Surrogate-model predictions

Formula; Space group; Case; Theory; Remark; Result
hafnium oxide; #14; Te_i migration, monoclinic, charge state -2; ML-estimated r2SCAN; -; migration barrier 1.91 eV
tetragonal rutile tin dioxide; -; Zn_Sn-Na_i complex; ML-predicted HSE06; -; E_bind (positive means attraction) for Zn_Sn^{-2} + Na_i^{+1} → (Zn_Sn-Na_i)^{-1} 1.4 eV
w-aluminum nitride; -; Fe_Al-Fe_Al complex; surrogate HSE06; -; E_bind (positive means attraction) for Fe_Al^{0} + Fe_Al^{+1} → (Fe_Al-Fe_Al)^{+1} 0.12 eV
IGZO; #10; Ga_Zn-Co_i complex, an ordered alloy; estimated HSE06; -; E_bind (positive means attraction) for Ga_Zn^{+1} + Co_i^{+2} → (Ga_Zn-Co_i)^{+3} -1.06 eV
titanium dioxide; #136; Fe_i migration, rutile, charge state +3; surrogate r2SCAN; -; migration barrier 1.25 eV
β-Ga2O3; C2/m; Te on O's site next to Ti on Ga's site; ML-predicted HSE06; -; E_bind (positive means attraction) for neutral pair from neutral constituents 0.02 eV
zinc-blende GaAs; F-43m; Ca on Ga's site next to Si on As's site; estimated HSE06; shallow levels aren't counted; transition level ε(−1/−2) measured from the VBM 0.63 eV
Si3N4; P63/m; Mn migration by the interstitial mechanism, β-phase, charge +1; surrogate HSE06; -; migration barrier 0.19 eV
bixbyite indium oxide; -; As_O-Ca_In complex; estimated HSE06; -; E_bind (positive means attraction) for As_O^{+3} + Ca_In^{-1} → (As_O-Ca_In)^{+2} 1.9 eV
silicon carbide; #216; vacancy-mediated Cu diffusion on the Si sublattice, 3C, charge state 0; ML-r2SCAN; -; migration barrier 3.98 eV
C; Fd-3m; vacancy of C next to interstitial F; ML-HSE06; -; E_bind (positive means attraction) for V_C^{+2} + F_i^{-1} → (V_C-F_i)^{+1} 5.55 eV
θ-alumina; #12; B_Al-H_i complex; surrogate HSE06; -; E_bind (positive means attraction) for E_F at the VBM 0.05 eV
periclase (magnesium oxide); -; Mg_O-P_Mg complex; estimated HSE06; -; E_bind (positive means attraction) for Mg_O^{-2} + P_Mg^{-1} → (Mg_O-P_Mg)^{-3} 3.32 eV
zinc-blende SiGe; #216; Ca_Ge-F_i complex, an ordered alloy; surrogate HSE06; -; E_bind (positive means attraction) for Ca_Ge^{-1} + F_i^{+1} → (Ca_Ge-F_i)^{0} 1.33 eV
2H-molybdenum disulfide; #194; Ca_Mo-Zr_Mo complex; ML-estimated HSE06; -; E_bind (positive means attraction) for neutral pair from neutral constituents 0.98 eV
antiferrodistortive strontium titanate; -; V_O-Cl_i complex; surrogate HSE06; -; E_bind (positive means attraction) for V_O^{+2} + Cl_i^{+1} → (V_O-Cl_i)^{+3} 0.39 eV
hexagonal boron nitride; -; F_i-N_i complex; ML-predicted HSE06; shallow levels aren't counted; transition level ε(+1/0) measured down from the CBM 3.94 eV
hexagonal lanthanum oxide; -; Cl_i-Cl_i complex; surrogate HSE06; -; E_bind (positive means attraction) for E_F at midgap 0.84 eV
alpha-quartz silica; #154; N_O-O_i complex; ML-predicted HSE06; -; E_bind (positive means attraction) for N_O^{-1} + O_i^{-2} → (N_O-O_i)^{-3} -1.53 eV
rhombohedral LaAlO3; R-3c; C on Al's site next to interstitial H; ML-predicted HSE06; -; E_bind (positive means attraction) for C_Al^{+3} + H_i^{+1} → (C_Al-H_i)^{+4} 0.42 eV
CuAu-I ordered InGaAs2; -; Na_Ga-Si_Ga complex, an ordered alloy; ML-predicted HSE06; -; E_bind (positive means attraction) for E_F at the CBM 0.63 eV
alpha-gallium nitride; -; V_N-V_N complex; ML-estimated HSE06; -; E_bind (positive means attraction) for E_F at the CBM 1.05 eV
diamond-cubic Ge; Fd-3m; interstitial Ge next to interstitial H; ML-predicted HSE06; -; E_bind (positive means attraction) for Ge_i^{0} + H_i^{+1} → (Ge_i-H_i)^{+1} 1.97 eV
GeO2; P42/mnm; S migration by the vacancy mechanism, rutile, on O's site, paired with a vacancy of O, charge 0; ML-r2SCAN; -; migration barrier 3.73 eV
nickel disilicide; #225; vacancy-mediated Sn diffusion on the Si sublattice, fluorite-type; estimated r2SCAN; -; migration barrier 1.84 eV
zinc-blende ZnS; #216; Ge_Zn-Zr_Zn complex; surrogate HSE06; -; E_bind (positive means attraction) for E_F at the VBM -1.57 eV
2H-tungsten disulfide; #194; Br_S-C_S complex; ML-estimated HSE06; shallow levels aren't counted; transition level ε(0/−1) measured down from the CBM 0.63 eV
diamond cubic silicon; -; P_Si-Pd_Si complex; ML-estimated HSE06; shallow levels aren't counted; transition level ε(+1/0) measured from the VBM 0.55 eV
HfSiO4; I41/amd; vacancy of O next to a vacancy of Si; ML-HSE06; shallow levels aren't counted; transition level ε(+1/0) measured from the VBM 2.5 eV
ZB indium phosphide; -; N_P-Cr_i complex; estimated HSE06; shallow levels aren't counted; transition level ε(+1/0) measured from the VBM 0.98 eV
calcium fluoride; #225; Sb_i migration, fluorite-type, charge state -1; surrogate r2SCAN; -; migration barrier 0.77 eV
Si2N2O; Cmc21; interstitial Cu next to interstitial Ni; estimated HSE06; -; E_bind (positive means attraction) for Cu_i^{+1} + Ni_i^{+1} → (Cu_i-Ni_i)^{+2} -0.6 eV